Estimated by a model fitted to DFT

[ML-predicted HSE06] θ-Al2O3, Nb_Al substitution beside a Ge_Al substitution (remark: shallow levels aren't counted): transition level below conduction band (+2/+1) = 2.81 eV
[estimated HSE06] monoclinic HfO2 [P21/c], Br on O's site next to a vacancy of O (remark: shallow levels aren't counted): charge transition level (+2/+1) below the conduction band minimum = 1.79 eV